These notes report only estimates from a machine-learned model of what the named methods would give, not calculations or measurements. Some random noise has been added.

The short answer is that the ML-estimated r2SCAN segregation energy per dopant atom for an extra Nb atom between lattice sites at the junction of TiPt3 and Si(110) (remark: an idealized interface) is -2.41 eV.
We consider the S_Si substitutional defect at the interface of Si(111) with an overlayer of Ga (remark: an idealized interface), for which the ML-estimated r2SCAN best-site segregation energy is -1.88 eV.
The ML-estimated r2SCAN result for the segregation energy (negative when the best interface site is more stable than a site inside the semiconductor) of interstitial Ta at the amorphous ErLaO3/Si(001) interface (remark: an idealized interface; a learned potential made the glass) is -3.6 eV.
The short answer is that the ML-estimated r2SCAN interface segregation energy for interstitial F at the Si(111) face beneath a layer of BaGe (remark: an idealized interface) is -4.1 eV.
The value we adopt for the ML-estimated r2SCAN interface segregation energy (referenced to the dopant inside the semiconductor, negative if the best interface site attracts it) of N substituting for Si at the boundary between SiGe(001) and a film of Pt3Si (remark: an idealized interface) is -1.3 eV.
